Output of a DFT surrogate

compound; symmetry; system; functional; heat-capacity-weighted phonon–phonon linewidth in per cent of frequency
Sr3Rh2MoO9; P63/mmc; at 300 K; ML-r²SCAN; 2.85